{"compound": "Hf2ZrTi6N12", "space_group": "C2/m", "method": "ML-DFT (r2SCAN)", "electron band mass [mₑ]": 0.55}
{"compound": "C16H14N8S2", "space_group": "P2_1/c", "method": "ML-r2SCAN+rVV10", "electron band mass [mₑ]": 5.1}
{"compound": "SrAl2Ge2O8", "space_group": "P21/c", "method": "ML-DFT (r2SCAN)", "electron band mass [mₑ]": 0.46}
{"compound": "Rb2ZnGe2O6", "space_group": "C222_1", "method": "ML-DFT (r2SCAN)", "electron band mass [mₑ]": 0.41}
{"compound": "SnMo2O8", "space_group": "P-3m1", "method": "ML-DFT (r2SCAN)", "electron band mass [mₑ]": 1.95}
{"compound": "Cr2RuAt4", "space_group": "P-1", "method": "ML-DFT (r2SCAN)", "electron band mass [mₑ]": 2.50}
{"compound": "LiHgAsS4", "space_group": "I-4", "method": "ML-r2SCAN+rVV10", "electron band mass [mₑ]": 0.73}
{"compound": "La5Y11O24", "space_group": "P1", "method": "ML-DFT (r2SCAN)", "electron band mass [mₑ]": 0.65}
{"compound": "RbBiZnTe3", "space_group": "Cmcm", "method": "ML-r2SCAN+rVV10", "electron band mass [mₑ]": 0.203}
{"compound": "rubidium dichromate", "space_group": "C2/c", "method": "ML-DFT (r2SCAN)", "electron band mass [mₑ]": 18.6}
{"compound": "Zn3Cu3As3P5Se10", "space_group": "P-1", "method": "ML-DFT (r2SCAN)", "electron band mass [mₑ]": 1.74}
{"compound": "Mg2Zn2InGaO8", "space_group": "P4122", "method": "ML-r2SCAN+U", "electron band mass [mₑ]": 0.67}
{"compound": "Cs2Co3S4", "space_group": "Ibam", "method": "ML-HSE06 + SOC", "electron band mass [mₑ]": 2.8}
{"compound": "ScPrBr5", "space_group": "P2_1/m", "method": "ML-r2SCAN+rVV10", "electron band mass [mₑ]": 3.4}
{"compound": "Bi4SnTe7", "space_group": "Cm", "method": "ML-r2SCAN+rVV10", "electron band mass [mₑ]": 0.225}
{"compound": "Sr2Co2PaO6", "space_group": "R-3m", "method": "ML-r2SCAN+U", "electron band mass [mₑ]": 5.4}
{"compound": "Tl2Nb4O11", "space_group": "C2/c", "method": "ML-r2SCAN+rVV10", "electron band mass [mₑ]": 1.60}
{"compound": "C7H10N2", "space_group": "P2_1/c", "method": "ML-r2SCAN+rVV10", "electron band mass [mₑ]": 4.0}
{"compound": "CoMnV4O12", "space_group": "R32", "method": "ML-r2SCAN+U", "electron band mass [mₑ]": 8.1}
{"compound": "MnGaSnO5", "space_group": "Pnnm", "method": "ML-DFT (r2SCAN)", "electron band mass [mₑ]": 1.70}
{"compound": "LaRbCaBr6", "space_group": "P-31c", "method": "ML-r2SCAN+rVV10", "electron band mass [mₑ]": 39}
{"compound": "SrMg3SiN4", "space_group": "I4_1/a", "method": "ML-DFT (r2SCAN)", "electron band mass [mₑ]": 0.37}
{"compound": "Sr5SnSe6", "space_group": "I-4", "method": "ML-r2SCAN+rVV10", "electron band mass [mₑ]": 0.54}
{"compound": "Rb3NaZr5O12", "space_group": "R-3", "method": "ML-r2SCAN+rVV10", "electron band mass [mₑ]": 2.32}
{"compound": "BaNi(PN4)2", "space_group": "P-3", "method": "ML-r2SCAN+U", "electron band mass [mₑ]": 6.3}
{"compound": "cesium hexachlorotitanate(III)", "space_group": "P2_1/c", "method": "ML-r2SCAN+U+rVV10", "electron band mass [mₑ]": 14.7}
{"compound": "C22H16F6O2S2", "space_group": "P-1", "method": "ML-r2SCAN+rVV10", "electron band mass [mₑ]": 5.1}
{"compound": "C17H15ClO", "space_group": "C2", "method": "ML-r2SCAN+rVV10", "electron band mass [mₑ]": 6.2}
{"compound": "CsTlSi2S7", "space_group": "P2_1", "method": "ML-r2SCAN+rVV10", "electron band mass [mₑ]": 1.63}
{"compound": "KFeZr2O6", "space_group": "C2/c", "method": "ML-DFT (r2SCAN)", "electron band mass [mₑ]": 28}
{"compound": "CaIrF6", "space_group": "R-3", "method": "ML-DFT (r2SCAN)", "electron band mass [mₑ]": 18.4}
{"compound": "RbLaI4", "space_group": "P2/m", "method": "ML-r2SCAN+rVV10", "electron band mass [mₑ]": 2.65}